A fitted model's guesses (not calculations):

## rhombohedral MgZrAs2 (R-3m)
ML-r2SCAN results
plasma energy ħω_p: 2.48 eV

## monoclinic Sr4Mg7ScAl4 (C2/m)
ML-r2SCAN results
plasma energy ħω_p: 2.78 eV

## orthorhombic Al2Pd3Sb2As (Immm)
ML-r2SCAN results
plasma energy ħω_p: 4.46 eV

## tetragonal NbW7 (P4/mmm)
an ML model of the bands' velocities (r2SCAN, with PBEsol's spin-orbit correction) results
r2SCAN plasma frequency: 6.12 eV

## monoclinic ScPd6Ga2 (C2/m)
ML-r2SCAN results
plasma energy ħω_p: 4.52 eV

## trigonal La4CoGe2 (P3)
ML-r2SCAN results
plasma energy ħω_p: 1.25 eV

## orthorhombic La3Al2NiAu (Imm2)
ML-r2SCAN results
plasma energy ħω_p: 2.60 eV

## tetragonal Y3Mg3CuSiSn2Ge3 (P4mm)
ML-r2SCAN results
plasma energy ħω_p: 4.19 eV

## tetragonal Sc2IrIn8 (P4/mmm)
ML-r2SCAN, from the Fermi surface results
mean intraband plasma frequency: 4.52 eV

## trigonal PdV2Te6 (P-3)
ML-r2SCAN+rVV10 results
plasma energy ħω_p: 1.97 eV

## Y5Zn2Ag (I4/mcm)
ML-r2SCAN results
plasma energy ħω_p: 1.98 eV

## hexagonal Ce8CoGa3 (P6_3mc)
ML-r2SCAN results
plasma energy ħω_p: 0.97 eV

## rhombohedral LiInGeAs (R-3m)
ML-r2SCAN+rVV10 results
plasma energy ħω_p: 1.05 eV

## Mn8Ga2SnGeC4 (P-6m2)
ML-r2SCAN results
plasma energy ħω_p: 2.57 eV

## hexagonal Ni2Ge (P6_3/mmc)
ML-r2SCAN results
plasma energy ħω_p: 5.29 eV

## rhombohedral Mg4PdAgAu2 (R-3m)
ML-r2SCAN results
plasma energy ħω_p: 7.69 eV

## monoclinic V14Ga2Fe2Ni (C2/c)
ML-r2SCAN results
plasma energy ħω_p: 2.16 eV

## Fe7Hg4As (Pnnm)
ML-r2SCAN results
plasma energy ħω_p: 3.92 eV

## tetragonal Pt4AuZn (P4/mmm)
ML-r2SCAN results
plasma energy ħω_p: 6.86 eV

## orthorhombic La2Cu3Si5 (Pmm2)
ML-r2SCAN results
plasma energy ħω_p: 3.67 eV

## V3Ru4Si (R-3m)
ML-r2SCAN results
plasma energy ħω_p: 2.77 eV

## tetragonal Y9ThAl6Pt7 (P4mm)
ML-r2SCAN results
plasma energy ħω_p: 2.68 eV

## trigonal ordered NbTe0.375S2.625 (P321)
ML-r2SCAN, from the Fermi surface results
mean intraband plasma frequency: 1.25 eV

## ZrCuY2 (P4/mmm)
ML-r2SCAN results
plasma energy ħω_p: 3.54 eV

## CaSrPt (I4mm)
ML-r2SCAN results
plasma energy ħω_p: 2.58 eV

## triclinic Zn4Fe5Co3AgRh (P1)
ML-r2SCAN results
plasma energy ħω_p: 4.87 eV

## ZnGa2Ge3Pd3 (Cmcm)
ML-r2SCAN results
plasma energy ħω_p: 4.96 eV

## tetragonal ZrNb2C3 (I4/mmm)
ML-r2SCAN results
plasma energy ħω_p: 5.96 eV

## monoclinic Sr2LaCoMnO7 (Cm)
ML-r2SCAN+U results
plasma energy ħω_p: 2.07 eV

## cubic ZnCo2Te4 (Fd-3m)
ML-r2SCAN results
plasma energy ħω_p: 1.28 eV

## monoclinic NiAuTe (P2_1/m)
ML-r2SCAN+rVV10 results
plasma energy ħω_p: 4.21 eV

## monoclinic La3IrNSe (P2_1/m)
ML-r2SCAN+rVV10 results
plasma energy ħω_p: 1.99 eV